{"compound": "LaCoN3", "space_group": "P-3m1", "method": "ML-DFT-r2SCAN", "remark": "without LO-TO splitting", "maximum zone-center phonon frequency (no LO-TO splitting) [1/cm]": 1816}
{"compound": "dititanium trisulfide (Ti2S3)", "space_group": "R-3", "system": "(01-15) surface", "method": "ML-DFT-r2SCAN", "r²SCAN adsorption energy of Cl [eV]": -1.49}
{"compound": "Si16BC14Bi", "space_group": "P1", "method": "ML-DFT-r2SCAN", "K0 [GPa]": 187}
{"compound": "SrBeAsH", "space_group": "P3m1", "method": "ML-DFT-r2SCAN", "enthalpy of formation [eV/atom]": -0.83}